Estimated by a model fitted to DFT

| formula | theory | remark | interfacial work of separation [J/m2] |
|---|---|---|---|
| Fm-3m TaN(100) on F-43m LiZnN(100) | surrogate r2SCAN+rVV10 | this method failed a lab check: work of separation | 2.05 |